# Output of a DFT surrogate for known or invented materials

We ran ML-DFT-PBEsol on the (11-26) surface plane of ScThSe4Fe2 [No. 166] and found that its surface energy γ is 0.60 J m⁻². We ran ML-r2SCAN+U on the (100) surface of CsFeF4 [Pmma] (from the bulk band edges) and found that its E_vac − E_VBM is 7.28 eV. When the Mo2C/Si(111) contact, with segregated S is calculated with ML-DFT (r2SCAN), the interfacial energy γ is 0.92 J m⁻². When TmCuO3 [No. 62] is calculated with ML-r2SCAN, quasi-harmonic to first order, the average linear CTE at room temperature (r2SCAN) is 7.8 ppm/K. We ran ML-DFT (r2SCAN) on Au2Pt2In [P4/mbm] and found that its predicted bandgap is 0.00 eV. When the (201) surface plane of BaAuH [No. 129] (from the bulk band edges) is calculated with ML-DFT (r2SCAN), the E_vac − E_VBM is 3.39 eV. We ran ML-DFT (r2SCAN) on a Mo3Mn electrode on a-HfO2 (remark: a learned potential made the glass; this method failed a lab check) and found that its Φm,eff is 3.85 eV. When amorphous silicon zirconium aluminum germanium oxynitride (Si0.77Zr0.13Al0.07Ge0.03O1.241N0.483) is calculated with ML-r2SCAN+rVV10 (remark: a learned potential made the glass), the Young's modulus (Y) is 113 GPa.